Surrogate-model predictions

* cubic Y2O3, Al at an Y site paired with a W atom occupying an Y site: surrogate HSE06 binding energy for Al_Y(0) + W_Y(0) → Al_Y–W_Y(0) 0.39 eV
* zinc-blende InP [F-43m], single H interstitial directly beside one Cl atom in place of a host P atom: surrogate HSE06 binding energy, neutral complex from neutral partners 1.07 eV
* bulk 2H-molybdenum disulfide [P6_3/mmc, no. 194], interstitial vanadium diffusion, q = +2: ML-estimated hybrid DFT (HSE06) migration barrier 1.41 eV
* monoclinic ZrO2 [P21/c], substitutional Re on the Zr site adjacent to Nb on the Zr sublattice: estimated HSE06 neutral binding energy 0.15 eV
* tetragonal SrTiO3, Nb on the Ti sublattice and one Mo atom in place of a host Sr atom on neighbouring sites: ML-estimated HSE06 neutral binding energy 0.17 eV
* m-HfO2, first-neighbour pair formed by O at an interstitial site and an extra Ni atom between lattice sites: surrogate HSE06 binding energy for all-neutral constituents 2.23 eV
* α-Al2O3, Be on Al's site next to C on Al's site: ML-predicted HSE06 (remark: shallow levels aren't counted) energy of the -4/-5 transition above the valence band top 7.71 eV
* alpha-tin monoxide, vanadium at an interstitial site neighboring an As-on-Sn substitution: ML-predicted HSE06 binding energy (positive if they attract) (Fermi level at the conduction band's bottom) 1.34 eV
* zinc-blende GaSb [F-43m], complex of B in place of one Ga atom and a Zn atom occupying a Ga site: surrogate HSE06 energy released by the reaction B_Ga(0) + Zn_Ga(-1) → B_Ga–Zn_Ga(-1) 0.01 eV
* silicon, Au on the Si site next to Pt on the Si site: ML-HSE06 binding energy (Fermi level at mid-gap) 1.48 eV
* cubic BN, nearest-neighbour configuration of one Li atom in place of a host B atom and one Li atom in an interstitial position: ML-estimated HSE06 charge-conserving binding energy for Li_B(0) + Li_i(+1) → Li_B–Li_i(+1) 1.39 eV
* GaN, Ga-site Cd with an adjacent Ga vacancy [-4], wurtzite: ML-estimated r2SCAN rate-limiting migration barrier 2.22 eV